Compound	Space group	Functional	Remark	Predicted bandgap energy [eV]
CoSc5Nb6O24	P-1	ML-hybrid DFT (HSE06)	-	3.6
Ca$_2$La$_2$ZnTi$_3$O$_{12}$	#1	an ML model of an optimally tuned hybrid with spin-orbit coupling	-	4.3
NbSn$_3$MoO$_8$	#21	ML-hybrid DFT (HSE06)	-	1.4
molybdenum pentafluoride	#15	ML-hybrid DFT (HSE06)	-	2.1
pyrochlore Nd$_2$Tc$_2$O$_7$	-	ML-hybrid DFT (HSE06)	4f levels left out	2.8
CsK3Rb4Pa4O14	C2/m	ML-hybrid DFT (HSE06)	-	4.7
Pb5La17O23(AsO4)5	Cm	ML-hybrid DFT (HSE06)	-	4.2
NaBe2P3O10	C2/c	ML-hybrid DFT (HSE06)	-	7.8